Estimated by a model fitted to DFT

ML-estimated HSE06 gives a substitutional Ni impurity at the Hf site paired with an O-site vacancy in monoclinic HfO2 a binding energy of the complex (Ni(Hf)′′′ + V(O)′ → (Ni(Hf)–V(O))′′′′, positive = bound) of 0.97 eV. ML-HSE06 gives Nb on Si's site next to Sn on Si's site in alpha-quartz SiO2 [P3221] a binding energy of the complex (Nb(Si)′ + Sn(Si)× → (Nb(Si)–Sn(Si))′, positive = bound) of 0.94 eV. ML-HSE06 predicts that K on Ce's site next to interstitial N in ceria (CeO2) [Fm-3m] (remark: shallow levels aren't counted) has a transition level (2+/0) below Ec of 2.19 eV. estimated HSE06 predicts that a substitutional In impurity at the Al site paired with interstitial N in α-Al2O3 (remark: shallow levels aren't counted) has an acceptor level (0/−) above Ev of 3.63 eV. ML-estimated HSE06 gives a substitutional Sr impurity at the Zr site paired with interstitial vanadium in baddeleyite (O2Zr) (remark: shallow levels aren't counted) an acceptor level (0/−) above Ev of 3.64 eV. surrogate r2SCAN predicts that V(C)-mediated Cd(C) diffusion in 3C-CSi (q = -4) has a migration barrier of 4.67 eV. ML-predicted HSE06 gives C on a lattice site paired with F on a lattice site in Si a binding energy of the complex (C(Si)× + F(Si)• → (C(Si)–F(Si))•, positive = bound) of 1.12 eV. ML-predicted HSE06 gives Mo on Ga's site next to interstitial Cl in wurtzite GaN [P63mc] a binding energy of the complex (n-type limit, EF = Ec, positive = bound) of 0.97 eV. surrogate HSE06 predicts that a substitutional Ti impurity at the Cu site paired with interstitial Fe in Cu2O [#224] has a binding energy of the complex (Ti(Cu)• + Fe(i)• → (Ti(Cu)–Fe(i))••, positive = bound) of -0.37 eV. ML-predicted r2SCAN gives diffusion of interstitial N in β-Ga2O3 (q = -3) a migration barrier of 1.85 eV. ML-predicted r2SCAN gives N migration by the interstitial mechanism in Y2O3 [Ia-3] (bixbyite, charge -1) a migration barrier of 1.58 eV. surrogate HSE06 gives Fe on Ga's site next to Sn on Ga's site in zinc-blende GaAs [F-43m] a binding energy of the complex (neutral defects, positive = bound) of 1.18 eV.